Approximate values from a learned model for materials that may not exist (not first-principles results).

Crystal	Symmetry	Case	Method	Remark	Formation energy E_f of the defect with charge -1 for a Fermi level at the top of the valence band [eV]
MgTe₂	Pa3̄	As_Te defect, growth conditions most conducive to defect formation	ML-r²SCAN+rVV10 with HSE06 band edges	further charges may be stable	1.75